Throughout this document, values are a machine-learned model's estimates of what the named functional would produce, not calculations or measurements. Some random noise has been added.

With the estimated r²SCAN+rVV10 functional, the relaxed work of separation for an overlayer of Ag(001) on W-terminated WC(0001) (tungsten carbide type) with N at an areal density of 6.8 nm^-2 at the buried interface (remark: this method has passed no lab check, and failed one on pairs that react) works out to 1.75 J/m2.
The value we adopt for the estimated r²SCAN work of separation after relaxation of Ag(001) on TaSi2(0001) (C40 type) with 8.1e14 atoms/cm² of S where the two meet (remark: not checked against measurements) is 0.7 J/m2.
Q: What is the estimated r²SCAN+rVV10 impurity-modified work of separation for the Sb(0001)/Ta-terminated Ta2N(10-11) (ε-Fe2N type) boundary decorated with 8.5e14 atoms/cm² of F (remark: this method has passed no lab check, and failed one on pairs that react)? A: 0.6 J/m2.
The estimated r²SCAN+rVV10 value of the interfacial work of separation for the Co(0001)/CaF2(111) (fluorite type) interface with Mn at an areal density of 9.2 nm^-2 (remark: this method failed a lab check: a work of adhesion's change between two substrates) is about 0.5 J/m2.
